Estimates from a network trained on simulations for real and hypothetical materials

Compound	Symmetry	System	Method	Barrier height for migration [eV]
Sc$_{3}$GaO$_{6}$	Ia$\bar{3}$	O vacancy (V$_\text{O}$) diffusion, ion charge: -2, path: the easiest	ML-r2SCAN on a learned potential's paths	0.8